{"compound": "ZrSi₃O₈", "space_group": "Immm, no. 71", "system": "Zr monovacancy (V(Zr))", "method": "ML-r2SCAN with HSE06 band edges", "remark": "further charges may be stable", "(+/0) donor level above the valence band [eV]": 0.95}
{"compound": "Sr2CaCu3Ge6O18", "space_group": "C2/c", "system": "F on O's site", "method": "ML-DD-RSH-CAM", "remark": "further charges may be stable", "(+/0) donor level above the valence band [eV]": 4.82}
{"compound": "LiSr₄SbS₃", "space_group": "Cm, no. 8", "system": "Br substitutional on S (Br(S))", "method": "ML-r2SCAN+rVV10 with HSE06 band edges", "remark": "further charges may be stable", "(+/0) donor level above the valence band [eV]": 1.66}
{"compound": "CuLaSTe", "space_group": "P2₁/c", "system": "Tb at the Cu position", "method": "ML-r2SCAN with HSE06 band edges", "remark": "further charges may be stable; 4f levels left out", "(+/0) donor level above the valence band [eV]": 1.05}
{"compound": "SrO", "space_group": "Fm3̄m, no. 225", "system": "Hf substitutional on Sr (Hf(Sr))", "method": "ML-r2SCAN with HSE06 band edges", "remark": "further charges may be stable", "(+/0) donor level above the valence band [eV]": 4.73}
{"compound": "Ca₂TiO₄", "space_group": "Pnma, no. 62", "system": "Nb substitutional on Ti (Nb(Ti))", "method": "ML-DD-RSH-CAM", "remark": "further charges may be stable", "(+/0) donor level above the valence band [eV]": 6.06}
{"compound": "K4ZnP2", "space_group": "P21/c", "system": "interstitial P", "method": "ML-HSE", "remark": "further charges may be stable", "(+/0) donor level above the valence band [eV]": 0.37}
{"compound": "Ga₂BN₃", "space_group": "Cmc2₁, no. 36", "system": "H interstitial (Hᵢ)", "method": "ML-DD-RSH-CAM", "remark": "further charges may be stable", "(+/0) donor level above the valence band [eV]": 3.57}
{"compound": "AlTaO4", "space_group": "I41/a", "system": "W on Ta's site", "method": "ML-HSE", "remark": "further charges may be stable", "(+/0) donor level above the valence band [eV]": 3.55}
{"compound": "SnO₂", "space_group": "Pca2₁, no. 29", "system": "N substitutional on Sn (N(Sn))", "method": "ML-HSE", "remark": "further charges may be stable", "(+/0) donor level above the valence band [eV]": 1.60}
{"compound": "NaCaGeO₃(OH)", "space_group": "P2₁, no. 4", "system": "O interstitial (Oᵢ)", "method": "ML-r2SCAN with HSE06 band edges", "remark": "further charges may be stable", "(+/0) donor level above the valence band [eV]": 1.41}
{"compound": "Zn₂TiO₄", "space_group": "P4₃22, no. 95", "system": "vanadium substitutional on Zn", "method": "ML-r2SCAN with HSE06 band edges", "remark": "further charges may be stable", "(+/0) donor level above the valence band [eV]": 3.35}